None of the values below was calculated or measured; each is a machine-learned estimate of what the named method would yield. Some random noise has been added.

ML-estimated r2SCAN+rVV10 | C49-structured TiSi$_{2}$ (001) coated with Au (111), with 11.0 C atoms per square nanometre at the boundary (remark: this method has passed no lab check, and failed one on pairs that react) | relaxed work of separation (cost per unit area of detaching the film, with the impurity on the more favourable face) | 1.8 J/m2
Applied to Bi (0001) on BiOCl (001) with 12.4 O atoms per square nanometre where the two meet (remark: this method failed a lab check: a work of adhesion's change between two substrates), ML-estimated r2SCAN+rVV10 gives the impurity-modified work of separation as 0.5 J/m2.
The ML-estimated r2SCAN+rVV10 result for the work of separation after relaxation of B-terminated NbB$_{2}$ (0001) covered first with H at 4.0 atoms per nm² and then with Au (001) (remark: this method has passed no lab check, and failed one on pairs that react) is about 1.9 J/m2.
Within the ML-estimated r2SCAN+rVV10 approximation, the work of separation (relaxed, with the impurity staying on whichever surface gives the lower energy) for an overlayer of Cr (110) on rutile-structured GeO$_{2}$ (110) with Cl at a coverage of 0.42 ML at the buried interface (remark: this method failed a lab check: a work of adhesion's change between two substrates) takes the value 0.40 J/m2.
[ML-estimated r²SCAN] The relaxed film-substrate work of separation for a layer of La (111) on a substrate of Al-terminated Ti$_{3}$AlC$_{2}$ (0001) with 12.3 atoms of F per square nanometre sandwiched between them (remark: not checked against measurements) is 0.5 J/m2.
